Estimates, from a fitted model

ML-estimated hardness [HV]
La₄TbNbPb₄O₁₈ is 595
CoPd2 is 183
stibane is 117
Y3Ir0.06Rh0.94 is 236
Ca₀.₉₃₁Mg₂.₀₆₁Al₀.₀₀₇₆B₀.₀₀₀₄ is 206
Ga₅Cu₆ is 592
Au0.82Ta0.1Al1.0584Si0.0216 is 563
LaHo₂TaO₇ is 875